# Approximate values from a learned model for known or invented materials

* AuIIn31P31 (R3m, No. 160): ML-r2SCAN+rVV10 hole effective mass 0.79 m₀
* amorphous B67Sc26La7 oxide: ML-DFT (r2SCAN) (remark: a learned potential made the glass) static relative permittivity ε_r 8.7